Predictions of a model fitted to DFT (not calculations):

We ran ML-r²SCAN+rVV10 on tetragonal PbTiO3 (100) on a Nb5Ge3 (211) substrate (remark: this method failed a lab check) and found that its work of interfacial separation is 2.18 J m⁻². We ran ML-r²SCAN+rVV10 on KF (100) on a RbDyO2 (10-14) substrate (remark: this method failed a lab check) and found that its work of interfacial separation is 0.44 J m⁻². We ran ML-r²SCAN+rVV10 on I4/mmm OsAl2(101) on P-6m2 ZrTe(10-10) (remark: this method failed a lab check) and found that its work of interfacial separation is 1.22 J m⁻². We ran ML-r²SCAN+rVV10 on Co2FeSi (110) on a Xe (100) substrate (remark: this method failed a lab check) and found that its work of interfacial separation is 0.19 J m⁻². We ran ML-r²SCAN+rVV10 on P4/mmm TiAl(001) on Pnma Ni2Ge(101) (remark: this method failed a lab check) and found that its work of interfacial separation is 4.78 J m⁻². When CaGe2O5 (100) on a CuGaSe2 (110) substrate is calculated with ML-r²SCAN+rVV10 (remark: this method failed a lab check), the work of interfacial separation is 0.83 J m⁻². We ran ML-r²SCAN+rVV10 on Fm-3m LiF(100) on Fm-3m LaN(100) (remark: this method failed a lab check) and found that its work of interfacial separation is 0.47 J m⁻². We ran ML-r²SCAN+rVV10 on Fm-3m LiCl(100) on R-3 CaSnO3(0001) (remark: this method failed a lab check) and found that its work of interfacial separation is 0.54 J m⁻². We ran ML-r²SCAN+rVV10 on Sn (110) on a Bi2Se3 (0001) substrate (remark: this method failed a lab check) and found that its work of interfacial separation is 0.37 J m⁻². When AlN (10-10) on a cubic ZnS (100) substrate is calculated with ML-r²SCAN+rVV10 (remark: this method failed a lab check), the work of interfacial separation is 1.53 J m⁻². When SrMg (100) on an InAs (110) substrate is calculated with ML-r²SCAN+rVV10 (remark: this method failed a lab check), the work of interfacial separation is 1.61 J m⁻². When NaBr (100) on a TiTe2 (0001) substrate is calculated with ML-r²SCAN+rVV10 (remark: this method failed a lab check), the work of interfacial separation is 0.24 J m⁻². When Na2Te (110) on a Mg3Sb2 (01-11) substrate, coincidence cell 2 is calculated with ML-r²SCAN+rVV10 (remark: this method failed a lab check), the work of interfacial separation is 0.55 J m⁻². When Cs2S (001) on a Ta2O5 (110) substrate is calculated with ML-r²SCAN+rVV10 (remark: this method failed a lab check), the work of interfacial separation is 0.99 J m⁻². When P63/mcm Hf5Si3(10-10) on P2/c InTaO4(010) is calculated with ML-r²SCAN+rVV10 (remark: this method failed a lab check), the work of interfacial separation is 3.18 J m⁻². When Li3P (0001) on a SrCl2 (111) substrate is calculated with ML-r²SCAN+rVV10 (remark: this method failed a lab check), the work of interfacial separation is 0.37 J m⁻². We ran ML-r²SCAN+rVV10 on Fm-3m SrO(100) on Fm-3m K2O(111) (remark: this method failed a lab check) and found that its work of interfacial separation is 0.31 J m⁻². We ran ML-r²SCAN+rVV10 on LiOH (001) on an InGaO3 (10-12) substrate (remark: this method failed a lab check) and found that its work of interfacial separation is 0.46 J m⁻². When Zr3Si (100) on an orthorhombic BaTiO3 (100) substrate is calculated with ML-r²SCAN+rVV10 (remark: this method failed a lab check), the work of interfacial separation is 2.96 J m⁻². We ran ML-r²SCAN+rVV10 on TiN (100) on a cubic CdSe (110) substrate, coincidence cell 2 (remark: this method failed a lab check) and found that its work of interfacial separation is 0.63 J m⁻². We ran ML-r²SCAN+rVV10 on V5Si3 (110) on a cubic C (110) substrate, coincidence cell 3 (remark: this method failed a lab check) and found that its work of interfacial separation is 5.40 J m⁻². When P63/mmc Lu(0001) on R-3c In5Cl9(10-11) is calculated with ML-r²SCAN+rVV10 (remark: this method failed a lab check), the work of interfacial separation is 2.38 J m⁻². When hexagonal GaN (10-10) on a LaMg3 (100) substrate is calculated with ML-r²SCAN+rVV10 (remark: this method failed a lab check), the work of interfacial separation is 2.44 J m⁻². We ran ML-r²SCAN+rVV10 on SrNbO3 (010) on a Pd (111) substrate (remark: this method failed a lab check) and found that its work of interfacial separation is 2.83 J m⁻².